Estimates for ideal, clean interfaces

{"compound": "Rh(100) (Fm-3m)/BaAl2O4(0001) (P6_322)", "method": "ML-predicted r2SCAN+rVV10", "remark": "this method failed a lab check: work of separation", "work of interfacial separation [J m⁻²]": 1.65}